Q: What does ML-r²SCAN give for tetragonal intermetallic Zr₄Ru₃Ag [P4/mmm, no. 123]?
A: The ε2 at 3 eV excluding the intraband (Drude) term is 16.2.

Task: estimate the ML-r²SCAN result for orthorhombic calcium ruthenium gallium carbide CaRu₂GaC [Cmcm, no. 63].
Answer: ε2 at 3 eV excluding the intraband (Drude) term 12.1

Q: What does ML-r²SCAN give for tetragonal intermetallic Y₄ZnAl₃ [P4/mmm, no. 123]?
A: The ε2 at 3 eV excluding the intraband (Drude) term is 15.8.

Q: What does ML-r²SCAN give for Zn11Cu12Ni3Rh2 [Amm2]?
A: The ε2 at 3 eV excluding the intraband (Drude) term is 9.5.

Q: What does ML-r²SCAN give for orthorhombic intermetallic Y₂Pt₄Rh₃ [Cmce, no. 64]?
A: The ε2 at 3 eV excluding the intraband (Drude) term is 14.9.

Q: What does ML-r²SCAN give for HfNiRhLa [Cmmm]?
A: The ε2 at 3 eV excluding the intraband (Drude) term is 14.8.

Q: What does ML-r²SCAN give for orthorhombic Ti₅ZnB₄N [Pmmm, no. 47]?
A: The ε2 at 3 eV excluding the intraband (Drude) term is 14.4.

Task: estimate the ML-r²SCAN result for orthorhombic hafnium titanium silicide Hf₅Ti₅Si₆ [Amm2, no. 38].
Answer: ε2 at 3 eV excluding the intraband (Drude) term 13.7

Q: What does ML-r²SCAN give for Ti2Pd5P [Pbam]?
A: The ε2 at 3 eV excluding the intraband (Drude) term is 18.7.

Q: What does ML-r²SCAN give for orthorhombic intermetallic LaCuSn₂ [Cmcm, no. 63]?
A: The ε2 at 3 eV excluding the intraband (Drude) term is 14.3.

Task: estimate the ML-r²SCAN result for rhombohedral intermetallic LaYSc₂In₄ [R-3m, no. 166].
Answer: ε2 at 3 eV excluding the intraband (Drude) term 11.7

Q: What does ML-r2SCAN+rVV10 give for monoclinic cobalt platinum selenide CoPt₃Se₈ [C2/m, no. 12]?
A: The ε2 at 3 eV excluding the intraband (Drude) term is 15.5.